Within ML-r²SCAN+U, Cu8RuV7O32 (space group Cmm2) (at 300 K) is found to have a heat-capacity-weighted anharmonic linewidth (% of frequency) of 3.52.